ML-r²SCAN+rVV10 gives triclinic B38H32Br4Si2 (P-1) a cohesive energy E_c of 4.6 eV per atom. ML-r²SCAN+rVV10 predicts that orthorhombic Hf3GeN2 (Pmmn) has a cohesive energy E_c of 7.1 eV per atom. ML-r²SCAN+rVV10 gives ZrSc4S5 (F-43m) a cohesive energy E_c of 5.9 eV per atom. ML-r2SCAN meta-GGA predicts that monoclinic MoAlLa2N5 (C2/m) has a cohesive energy E_c of 5.8 eV per atom. ML-r²SCAN+rVV10 predicts that monoclinic Cs6K2GeSb3Au4 (Pm) has a cohesive energy E_c of 2.6 eV per atom. ML-r2SCAN meta-GGA gives orthorhombic MnSi7Mo16 (Pnma) a cohesive energy E_c of 5.5 eV per atom. ML-r2SCAN meta-GGA predicts that Te12IrGa3 (Pmmm) has a cohesive energy E_c of 2.9 eV per atom. ML-r2SCAN meta-GGA gives Sr2MgIn3 (Fmmm) a cohesive energy E_c of 2.6 eV per atom. ML-r2SCAN meta-GGA predicts that YRe4P2 (P42/mnm) has a cohesive energy E_c of 6.6 eV per atom. ML-r2SCAN meta-GGA gives cubic Pt2AgS4 (Fd-3m) a cohesive energy E_c of 4.0 eV per atom. ML-r2SCAN meta-GGA predicts that rhombohedral Ti2Te3 (R-3c) has a cohesive energy E_c of 4.0 eV per atom. ML-r2SCAN meta-GGA predicts that AgNbF6 (P-31c) has a cohesive energy E_c of 4.7 eV per atom. ML-r²SCAN+rVV10 gives monoclinic Bi5Ni (Cm) a cohesive energy E_c of 2.9 eV per atom. ML-r²SCAN+rVV10 gives monoclinic Sr3O5F4 (C2/m) a cohesive energy E_c of 4.6 eV per atom. ML-r2SCAN meta-GGA gives monoclinic Bi4FeBa6O3 (P2/c) a cohesive energy E_c of 4.1 eV per atom. ML-r2SCAN meta-GGA predicts that NiNb5 (C2/m) has a cohesive energy E_c of 6.2 eV per atom. ML-r2SCAN meta-GGA predicts that In2Si2SnRuPt2 (P42/mnm) has a cohesive energy E_c of 4.8 eV per atom. ML-r2SCAN meta-GGA predicts that orthorhombic Sn7Fe12Mn4Ge (Cmmm) has a cohesive energy E_c of 3.9 eV per atom. ML-r2SCAN meta-GGA predicts that hexagonal Ga3CoZr3Ge2 (P-62m) has a cohesive energy E_c of 4.8 eV per atom. ML-r²SCAN+rVV10 gives monoclinic Zr2MnRb2Se6 (C2/m) a cohesive energy E_c of 4.5 eV per atom. ML-r2SCAN meta-GGA predicts that Pd3Zr2Mn7 (R-3m) has a cohesive energy E_c of 4.1 eV per atom. ML-r2SCAN meta-GGA gives triclinic W2Bi6Li2RaO17 (P-1) a cohesive energy E_c of 4.9 eV per atom. ML-r2SCAN meta-GGA gives Co2Ni2Ga (R-3m) a cohesive energy E_c of 4.5 eV per atom. ML-r²SCAN+rVV10 predicts that monoclinic Ra3Sb4Pt3O2 (P2/m) has a cohesive energy E_c of 4.7 eV per atom. ML-r2SCAN meta-GGA gives rhombohedral Y2Si5W2 (R-3m) a cohesive energy E_c of 5.8 eV per atom. ML-r2SCAN meta-GGA predicts that tetragonal ZnCu3Ca2Sb4 (P-4m2) has a cohesive energy E_c of 3.2 eV per atom. ML-r2SCAN meta-GGA predicts that orthorhombic PuRb2F6 (Immm) has a cohesive energy E_c of 4.7 eV per atom. ML-r2SCAN meta-GGA gives tetragonal In5PtSr (P4bm) a cohesive energy E_c of 3.3 eV per atom. ML-r2SCAN meta-GGA gives monoclinic ErCrO5H (P2_1/c) a cohesive energy E_c of 5.5 eV per atom. ML-r²SCAN+rVV10 predicts that triclinic Sn6VTa2F27 (P-1) has a cohesive energy E_c of 4.8 eV per atom. ML-r2SCAN meta-GGA gives monoclinic Hf2VSb2Pd6F10 (C2/m) a cohesive energy E_c of 4.9 eV per atom. ML-r2SCAN meta-GGA gives hexagonal In15La (P-6m2) a cohesive energy E_c of 2.6 eV per atom.